# Predictions of a model fitted to DFT (not simulated directly)

Calculations on Sr3Ti2O7 (P4/mmm) with ML-r2SCAN yield a mean electron mass of 0.67 m_e.